- NaAlF₄(010)/MgTiO₃(011̄2) interface, fit 2: ML-r2SCAN+rVV10 with HSE06 band edges conduction band offset of NaAlF₄ with respect to MgTiO₃ 1.1 eV
- Ar(110)/InP(110) interface: ML-r2SCAN+rVV10 with HSE06 band edges conduction band offset of Ar with respect to InP 3.5 eV
- Ibam Ba2ZnAs2(010) on P-4m2 Ga2AsP(001) [zincblende (100)], fit 2: ML-r2SCAN+rVV10 with HSE06 band edges conduction band offset of Ba₂ZnAs₂ with respect to Ga₂AsP -0.7 eV
- Fm-3m RbI(100) on F-43m AlP(110): ML-r2SCAN+rVV10 with HSE06 band edges conduction band offset of RbI with respect to AlP 1.3 eV
- NbRuSb(110)/AgAlTe₂(101) interface, fit 2: ML-r2SCAN+rVV10 with HSE06 band edges conduction band offset of NbRuSb with respect to AgAlTe₂ -0.5 eV
- GaP(110)/K₂PdCl₄(001) interface: ML-r2SCAN+rVV10 with HSE06 band edges conduction band offset of GaP with respect to K₂PdCl₄ -1.0 eV
- BaO₂(001)/GaAs(111)B interface: ML-r2SCAN+rVV10 with HSE06 band edges conduction band offset of BaO₂ with respect to GaAs 0.8 eV
- NaTmS₂(101̄4)/hexagonal MoTe₂(0001) interface: ML-r2SCAN+rVV10 with HSE06 band edges (remark: 4f levels left out) conduction band offset of NaTmS₂ with respect to MoTe₂ 1.4 eV
- AlGaAs₂(112) [zincblende (110)]/BiTaO₄(010) interface: ML-r2SCAN+rVV10 with HSE06 band edges conduction band offset of AlGaAs₂ with respect to BiTaO₄ -0.4 eV
- Ca₂SiO₄(010)/tetragonal BaTiO₃(100) interface: ML-r2SCAN+rVV10 with HSE06 band edges conduction band offset of Ca₂SiO₄ with respect to BaTiO₃ 2.3 eV
- MgBr₂(0001)/Sr₄As₂O(001) interface, fit 2: ML-r2SCAN+rVV10 with HSE06 band edges conduction band offset of MgBr₂ with respect to Sr₄As₂O -0.6 eV
- PrBr₃(101̄1)/ZnV₂O₆(101̄) interface: ML-r2SCAN+rVV10 with HSE06 band edges (remark: 4f levels left out) conduction band offset of PrBr₃ with respect to ZnV₂O₆ 1.9 eV
- AlAs(100)/cubic C(111) interface: ML-r2SCAN+rVV10 with HSE06 band edges conduction band offset of AlAs with respect to C -2.9 eV
- ZnGa₂S₄(100)/Cs₂ZrCl₆(100) interface, fit 2: ML-r2SCAN+rVV10 with HSE06 band edges conduction band offset of ZnGa₂S₄ with respect to Cs₂ZrCl₆ -2.4 eV
- Ag₃PS₄(010)/SrTiO₃(110) interface: ML-r2SCAN+rVV10 with HSE06 band edges conduction band offset of Ag₃PS₄ with respect to SrTiO₃ 0.3 eV
- P21/m ZrSe3(001) on F-43m ZnSe(110): ML-r2SCAN+rVV10 with HSE06 band edges conduction band offset of ZrSe₃ with respect to ZnSe -1.2 eV
- Sr₂ZnN₂(001)/TaBO₄(110) interface: ML-r2SCAN+rVV10 with HSE06 band edges conduction band offset of Sr₂ZnN₂ with respect to TaBO₄ 0.7 eV
- MnPS₃(001)/WSe₂(0001) interface: ML-r2SCAN+rVV10 with HSE06 band edges conduction band offset of MnPS₃ with respect to WSe₂ -0.1 eV
- R-3c LaAlO3(10-14) on Pna21 BiInO3(110), fit 2: ML-r2SCAN+rVV10 with HSE06 band edges conduction band offset of LaAlO₃ with respect to BiInO₃ 0.8 eV
- Ta₃N₅(110)/hexagonal MoS₂(0001) interface: ML-r2SCAN+rVV10 with HSE06 band edges conduction band offset of Ta₃N₅ with respect to MoS₂ 0.6 eV
- BaHI(001)/Ge(110) interface: ML-r2SCAN+rVV10 with HSE06 band edges conduction band offset of BaHI with respect to Ge 1.2 eV
- P63/mmc MoS2(0001) on Fm-3m Tl2PtCl6(100): ML-r2SCAN+rVV10 with HSE06 band edges conduction band offset of MoS₂ with respect to Tl₂PtCl₆ 0.0 eV
- SnO₂(100)/La₂SiO₅(100) interface: ML-r2SCAN+rVV10 with HSE06 band edges conduction band offset of SnO₂ with respect to La₂SiO₅ -4.3 eV
- R-3m SrCN2(11-20) on F-43m GaSb(100): ML-r2SCAN+rVV10 with HSE06 band edges conduction band offset of SrCN₂ with respect to GaSb 1.1 eV